Calculated results with some random noise added

## monoclinic Ga$_2$O$_3$, Sn–Zn defect pair (SnGa–ZnGa)
approximate HSE06 results
binding energy of the complex ($\mathrm{Sn_{Ga}}^{+1}$ + $\mathrm{Zn_{Ga}}^{+1}$ -> ($\mathrm{Sn_{Ga}}$–$\mathrm{Zn_{Ga}}$)$^{+2}$, > 0 is attractive): -0.42 eV

## zinc-blende GaAs, As–As defect pair (AsGa–AsGa)
approximate HSE06 results
remark: the host may rearrange around As_Ga–As_Ga(0)
binding energy of the complex (neutral pair from neutral constituents, > 0 is attractive): 0.6 eV

## HfO2 (space group Pca21), Ta on Hf's site
approximate HSE06 results
remark: some electrons of Ta_Hf(-3) may be the host's own; some electrons of Ta_Hf(-4) may be the host's own
(−4/−3) thermodynamic transition level above the valence band edge: 5.39 eV

## beta-Si$_3$N$_4$, Al–Mg defect pair (AlSi–MgSi)
approximate HSE06 results
(−3/−2) thermodynamic transition level above the valence band edge: 3.06 eV

## m-ZrO$_2$, Al–Ca defect pair (AlZr–CaZr)
approximate HSE06 results
remark: the host may rearrange around Al_Zr–Ca_Zr(+1); a lower state of Al_Zr–Ca_Zr(+1) may be missing; the host may rearrange around Al_Zr(+1); the host may rearrange around Ca_Zr(0)
binding energy of the complex (Fermi level at the host's own trapped hole's level, > 0 is attractive): 1.15 eV

## wurtzite GaN (space group P6$_3$mc, #186), Ca–vacancy defect pair (CaGa–VGa)
approximate HSE06 results
remark: the host may rearrange around Ca_Ga–v_Ga(-1); Ca_Ga–v_Ga can rearrange into a lower defect
binding energy of the complex ($\mathrm{Ca_{Ga}}^{-1}$ + $\mathrm{V_{Ga}}^{0}$ -> ($\mathrm{Ca_{Ga}}$–$\mathrm{V_{Ga}}$)$^{-1}$, > 0 is attractive): 0.78 eV

## alpha-quartz SiO$_2$, F–H defect pair ($\mathrm{F_{O}}$–$\mathrm{H_{i}}$)
approximate HSE06 results
(−2/0) thermodynamic transition level above the valence band edge: 7.1 eV

## wurtzite AlN, O–Si defect pair (ON–SiAl)
approximate HSE06 results
(0/+2) thermodynamic transition level above the valence band edge: 3.43 eV